Predictions of a model fitted to DFT (not calculations)

With ML-r2SCAN+U, we obtain for Ca2CrF6 in P4_2/mnm an effective mass (holes) of 21.0 mₑ.
With ML-DFT (r2SCAN), we obtain for SrY2Cu3 in P4/mmm a plasma energy ħω_p of 4.53 eV.
Calculations on Bi4O3(AlO3)2 in P2_1/c with ML-DFT (r2SCAN) yield a heat of formation of -1.94 eV per atom.
With ML-r2SCAN+rVV10, we obtain for Ca2Cd4Cu2SnCl16 in R-3 an effective mass (holes) of 11.0 mₑ.
With ML-DFT (r2SCAN), we obtain for Ga2B3 in P-1 a plasma energy ħω_p of 6.43 eV.
Calculations on SiPN3 in P2_1 with ML-DFT (r2SCAN) yield an effective mass (holes) of 1.98 mₑ.
Calculations on amorphous Mg43Sr25Si21Sc11 oxide with ML-hybrid DFT (HSE06) (remark: a learned potential made the glass) yield an estimated bandgap energy with band tails included of 4.95 eV.
Calculations on the (010) facet of NiAsS (nickel arsenic sulfide) in P2_1/c with ML-RPBE yield a RPBE ΔE_ads(*O) of 1.47 eV.
Calculations on amorphous Si64Zr36 oxide with ML-r2SCAN with HSE06's shift (remark: a learned potential made the glass; this method failed a lab check) yield an estimated optical band gap (Tauc) of 5.78 eV.
With ML-r2SCAN with HSE06 band edges, we obtain for Cu incorporated on the Sn sublattice in SnAs2S7 in C2/c (in the growth that favours it most) (remark: further charges may be stable) a formation energy with the Fermi level at midgap of 1.10 eV.
With ML-DFT (r2SCAN), we obtain for La3TaO7 in P-1 (at 300 K) a lattice contribution to thermal conductivity in the isotopically pure limit of 2.84 W m-1 K-1.
With ML-DFT (r2SCAN), we obtain for amorphous ZrO2 with a Nb3Sc overlayer (remark: a learned potential made the glass) an unrelaxed interfacial separation energy per unit area of 4.14 J m-2.